Surrogate-model predictions

surrogate DFT-HSE06 run on Si-I, Li–Cl complex (Li_i–Cl_i) finished: Eb for neutral defects (positive = bound) = 0.68 eV
estimated DFT-HSE06 run on m-HfO2, Cu–vacancy complex (Cu_i–v_O) finished: Eb for v_O^{×} + Cu_i′ → (v_O-Cu_i)′ (positive = bound) = 1.49 eV
ML-estimated DFT-HSE06 run on 4H-SiC (space group P63mc, No. 186), substitutional vanadium impurity at the Si site adjacent to a substitutional Au impurity at the C site finished: Eb for neutral defects (positive = bound) = 1.82 eV
ML-estimated DFT-HSE06 run on wurtzite AlN, Sc–Fe complex (Sc_Al–Fe_Al) finished: Eb for Fermi level in the middle of the gap (positive = bound) = 0.05 eV
ML-estimated DFT-HSE06 run on beta-Ga2O3, Cl–Sc complex (Cl_i–Sc_Ga) finished: Eb for Sc_Ga^{×} + Cl_i^{×} → (Sc_Ga-Cl_i)^{×} (positive = bound) = 0.37 eV
estimated DFT-HSE06 run on m-ZrO2, In–Hf complex (In_Zr–Hf_Zr) finished: Eb for neutral defects (positive = bound) = -0.02 eV
ML-estimated DFT-HSE06 run on ZrHfO4 (space group Pc, No. 7), vacancy–Na complex (v_O–Na_Hf), ordered alloy finished: Eb for Fermi level at the host's own trapped hole's level (positive = bound) = 0.68 eV
ML-predicted DFT-HSE06 run on alpha-Al2O3 (space group R-3c, No. 167), Mg–Be complex (Mg_Al–Be_Al) finished: Eb for Be_Al^{•} + Mg_Al^{×} → (Be_Al-Mg_Al)^{•} (positive = bound) = 0.75 eV